As for potassium thiogallate, its ML-estimated dielectric constant ε_∞ is 4.23.